Surrogate-model predictions

| crystal | symmetry | system | method | migration barrier [eV] |
|---|---|---|---|---|
| MgO | Fm-3m | Bi migration by the interstitial mechanism, rock-salt, charge +1 | ML-estimated DFT-r2SCAN | 1.1 |
| GaAs | F-43m | Sn migration by the interstitial mechanism, zinc-blende, charge +4 | ML-DFT-r2SCAN | 1.91 |
| trigonal SiO2 | No. 154 | vacancy-assisted diffusion of substitutional tellurium on oxygen sites, α-quartz, q = 0 | surrogate DFT-r2SCAN | 4.43 |
| hexagonal WSe2 | No. 194 | vanadium hopping between interstitial positions, bulk 2H, q = +2 | ML-predicted DFT-r2SCAN | 1.52 |
| trigonal La2O3 | No. 164 | vacancy-assisted diffusion of substitutional arsenic on oxygen sites, hexagonal, q = -1 | estimated DFT-HSE06 | 3.03 |
| monoclinic Al2O3 | No. 12 | vacancy-assisted diffusion of substitutional lutetium on aluminum sites, θ-phase, q = -3 | surrogate DFT-r2SCAN | 2.72 |
| NiSi2 | Fm-3m | Pd migration by the vacancy mechanism, fluorite-type, on Si's site, paired with a vacancy of Si | estimated DFT-r2SCAN | 1.85 |
| cubic C | No. 227 | sulfur hopping between interstitial positions, diamond-cubic, q = -2 | ML-DFT-HSE06 | 4.33 |